Output of a DFT surrogate for real and hypothetical materials:

## Rb2Rh2US6 (C2/m), interstitial S, in the growth that favours it most
ML-r2SCAN+rVV10 with HSE06 band edges results
remark: further charges may be stable
formation energy with Fermi level in mid gap: 1.18 eV